YbMn7Nb7Co5P10 (space group Cm) by ML-r2SCAN meta-GGA (remark: without LO-TO splitting) => highest phonon wavenumber at q = 0 (without LO–TO splitting) 429 1/cm
Fr2KCr2MoF16 (space group P-1) by ML-r²SCAN+U (remark: without LO-TO splitting) => highest phonon wavenumber at q = 0 (without LO–TO splitting) 702 1/cm
Er6CrSi2S14 (space group P1) by ML-r2SCAN meta-GGA (remark: without LO-TO splitting) => highest phonon wavenumber at q = 0 (without LO–TO splitting) 570 1/cm
TbFeBiO4 (space group P-1) by ML-r²SCAN+U (remark: without LO-TO splitting) => highest phonon wavenumber at q = 0 (without LO–TO splitting) 601 1/cm
Al2SbVO6 (space group R3) by ML-r²SCAN+U (remark: without LO-TO splitting) => highest phonon wavenumber at q = 0 (without LO–TO splitting) 744 1/cm
La6TaTi3O16 (space group P-43m) by ML-PBEsol+U (remark: without LO-TO splitting) => highest phonon wavenumber at q = 0 (without LO–TO splitting) 712 1/cm
Na3UNb3SiO14 (space group P42/m) by ML-r2SCAN meta-GGA (remark: without LO-TO splitting) => highest phonon wavenumber at q = 0 (without LO–TO splitting) 1015 1/cm
Ba6Cu11F34 (space group P-1) by ML-r²SCANh (remark: without LO-TO splitting) => highest phonon wavenumber at q = 0 (without LO–TO splitting) 554 1/cm
LaGaTi2O6 (space group Pmc21) by ML-r²SCAN+U (remark: without LO-TO splitting) => highest phonon wavenumber at q = 0 (without LO–TO splitting) 743 1/cm
KTi4N5 (space group R-3m) by ML-r2SCAN meta-GGA (remark: without LO-TO splitting) => highest phonon wavenumber at q = 0 (without LO–TO splitting) 689 1/cm
ScCu3 (space group Pm-3m) by ML-r2SCAN meta-GGA (remark: without LO-TO splitting) => highest phonon wavenumber at q = 0 (without LO–TO splitting) 251 1/cm
TlCuZrTe2Se (space group P1) by ML-r2SCAN meta-GGA (remark: without LO-TO splitting) => highest phonon wavenumber at q = 0 (without LO–TO splitting) 220 1/cm
Lu(OH)2Br·2H2O (space group C2/c) by ML-r²SCAN+rVV10 (remark: without LO-TO splitting) => highest phonon wavenumber at q = 0 (without LO–TO splitting) 3775 1/cm
In4Te3SeF24 (space group Fm-3m) by ML-r2SCAN meta-GGA (remark: without LO-TO splitting) => highest phonon wavenumber at q = 0 (without LO–TO splitting) 624 1/cm
BaEr2PdS5 (space group I4/mcm) by ML-r2SCAN meta-GGA (remark: without LO-TO splitting) => highest phonon wavenumber at q = 0 (without LO–TO splitting) 397 1/cm
Li2CoInS4 (space group Pc) by ML-r2SCAN meta-GGA (remark: without LO-TO splitting) => highest phonon wavenumber at q = 0 (without LO–TO splitting) 391 1/cm